Estimates, from a fitted model

For each compound: ML-estimated band gap [eV]; ML-estimated thermal conductivity [W/m·K]; ML-estimated ΔH_f [eV/atom]; ML-estimated volume per atom [Å³]
Cu$_{1.57}$Cr$_{0.03}$Zn$_{1.25}$Sn$_{0.98}$Se$_{4}$ | 1.11 2.60 -0.51 23
Ga$_{32}$Fe$_{6}$S$_{21}$ | 1.41 2.22 -0.67 18.5
STeSn | 0.92 1.60 -0.34 28
CuCeSeBr$_{2}$ | 2.15 0.99 -1.59 27
Cu$_{0.25}$Tl$_{0.75}$S | 0.96 0.81 -0.26 24
ZnBiHO2 | 1.83 2.33 -1.09 14.1
Mn$_{0.07}$Mg$_{0.93}$O | 5.47 13.0 -3.03 9.5
Mg$_{0.3}$Zn$_{0.7}$WO$_{4}$ | 3.89 2.76 -2.26 11.2
CuRe$_{2}$Sr$_{4}$O$_{12}$ | 1.84 1.92 -2.40 12.7
ordered BaSe$_{0.75}$Te$_{0.25}$ | 3.27 3.28 -2.26 37
Ga0.86Al0.14As | 1.58 11.7 -0.45 23
Eu2Ag2HgAs8O25 | 2.91 2.34 -1.61 14.0
Rb$_{2.9}$Cs$_{0.1}$P$_{3}$H$_{5}$N | 2.56 0.92 -0.38 21
NaNb2TeS10 | 1.63 1.15 -0.71 23
Zn$_{6}$S$_{4.9}$Cl$_{2}$O$_{0.1}$ | 2.84 2.10 -1.09 21
Imma SbB$_{15}$ | 1.95 34.3 -0.06 8.4
N$_{2}$NiTi | 0.96 15.5 -0.93 9.3
BaTiCoN3 | 0.79 2.96 -1.01 14.2
F-43m Zn0.3Cd0.7Se | 1.89 3.72 -0.74 26
Cs$_{2}$Ce$_{4}$BiSBr$_{15}$ | 2.70 0.442 -2.01 35
LiTl2InSb2S6 | 1.82 0.53 -0.55 25
Pr$_{1.4}$Ru$_{2}$Bi$_{0.6}$O$_{6.94}$ | 0.25 2.06 -2.07 12.5
WK$_{2}$Se$_{4}$ | 1.94 1.01 -0.88 32
HfMoS3 | 0.70 2.87 -1.33 19.1